Output of a DFT surrogate for materials that may not exist (not first-principles results).

Within ML-r2SCAN with HSE06 band edges, Sc5Si3 in contact with InGaP2(001) (remark: this method failed a lab check) is found to have an n-SBH of 0.6 eV.
Within ML-r2SCAN with HSE06 band edges, Ti3Pt5 on CdTe(001) (remark: this method failed a lab check) is found to have an n-SBH of 0.5 eV.
TiRu3 on Si(001) was studied in ML-r2SCAN with HSE06 band edges (remark: this method failed a lab check), where its n-SBH equals 0.5 eV.
Within ML-r2SCAN with HSE06 band edges, ErGa2 in contact with InAlAs2(001) (remark: this method failed a lab check; 4f levels left out) is found to have an n-SBH of 0.3 eV.